Approximate values from a learned model for possibly hypothetical materials (not calculations)

When C13H14O2 in P42/n is calculated with ML-PBE0, the total (electronic + ionic) dielectric constant is 3.62.
When Th2Ti2O7 in Fd-3m is calculated with ML-r2SCAN+U, with HSE06's ε∞, the total (electronic + ionic) dielectric constant is 41.7.
When AlKO4Zn2 in I-42m is calculated with ML-r2SCAN, the total (electronic + ionic) dielectric constant is 8.0.
When Cl5LaNa2 in Pnma is calculated with ML-r2SCAN and r2SCAN+rVV10, the total (electronic + ionic) dielectric constant is 8.3.
When F6HfTi in Fm-3m is calculated with ML-PBEsol+U, the total (electronic + ionic) dielectric constant is 5.13.
When rubidium bisulfide (RbSH) in P21/m is calculated with ML-r2SCANh, the total (electronic + ionic) dielectric constant is 5.94.
When Cu3In2AlO6 in C2/m is calculated with ML-r2SCAN, the total (electronic + ionic) dielectric constant is 8.9.
When I6K4Mg in R-3c is calculated with ML-r2SCAN and r2SCAN+rVV10, the total (electronic + ionic) dielectric constant is 6.44.
When CaCdSe4Zn2 in I-42m is calculated with ML-r2SCAN and r2SCAN+rVV10, the total (electronic + ionic) dielectric constant is 9.1.
When Li2PbTeO6 in Pnn2 is calculated with ML-r2SCAN, the total (electronic + ionic) dielectric constant is 14.7.
We ran ML-r2SCAN, with HSE06's ε∞ on CaCeO3 in R-3 and found that its total (electronic + ionic) dielectric constant is 16.4.
We ran ML-HSEsol on BaO5Sn4 in P4/n and found that its total (electronic + ionic) dielectric constant is 11.9.
When TlAg3S2 in P-3m1 is calculated with ML-r2SCAN, the total (electronic + ionic) dielectric constant is 18.5.
We ran ML-r2SCAN on AlInN4Y2 in Pmc21 and found that its total (electronic + ionic) dielectric constant is 14.2.
When NaO6ScTaY in Pc is calculated with ML-LDA, the total (electronic + ionic) dielectric constant is 27.6.
When Hg2N3Cl in C2/c is calculated with ML-r2SCAN and r2SCAN+rVV10, the total (electronic + ionic) dielectric constant is 12.0.